Surrogate-model predictions

| crystal | case | method | remark | energy of the 0/-3 transition above the valence band top [eV] |
|---|---|---|---|---|
| anatase TiO2 | Sr substituting for Ti with N at a site normally held by O as its nearest neighbour | ML-estimated HSE06 | shallow levels aren't counted | 2.49 |